Wherever a method is named below, the value is a machine-learned estimate of what it would give, not a calculation or measurement. Some random noise has been added.

Turning to Br(Si)-In(Si) in zinc blende SiGe (chemically ordered alloy), the ML-HSE binding energy (positive if they attract) (between neutral defects) amounts to 1.13 eV.
In the ML-HSE description of a vacant site bordered by three Ga in substitutional positions in diamond cubic silicon with the B_i defect attached, the capture energy (drop in energy on adding one neutral interstitial to the neutral cluster) is 4.8 eV.
Next is the complex formed when a single Cr interstitial joins a dopant-vacancy complex of composition C3V in diamond-cubic germanium, where ML-HSE puts the trapping energy (energy released when the neutral cluster binds one more neutral interstitial) at 4.0 eV.
The association energy (neutral defects, energy released on pairing) that ML-HSE assigns to the Agᵢ-Pdᵢ associate in α-germanium is 0.5 eV.
ML-HSE predicts the total binding energy (neutral cluster relative to all its separate neutral parts, positive if bound) for a complex of one vacancy and three Ge and one Zn on adjoining lattice sites in Si-I to be about 3.20 eV.
The ML-HSE number for the binding energy (positive if they attract) (between neutral defects) of Co on the Ge site neighboring Cr on the Ge site in zinc-blende Si0.5Ge0.5 (F-43m, #216, alloy in an ordered configuration) is about 0.2 eV.
Note that the ML-HSE trap binding energy (last interstitial only, all species neutral, positive if trapped) for Ti at an interstitial site trapped by a vacancy with four B on neighbouring lattice sites in Ge (germanium) is about 4.3 eV.
Evaluating the complex binding energy (> 0 is attractive) for neutral defects for Sn on Si's site next to interstitial Ru in diamond cubic Si (Fd-3m) with ML-HSE gives 0.4 eV.
